Machine-learning estimates, not calculations

Crystal	Symmetry	Case	Theory	Eb for Sb_C⁺¹ + Ti_Si⁰ ⇌ (Sb_C-Ti_Si)⁺¹ (isolated defects minus complex) [eV]
4H-SiC	P6₃mc, No. 186	Sb at the C position complexed with Ti at the Si position (SbC–TiSi)	estimated HSE06	0.57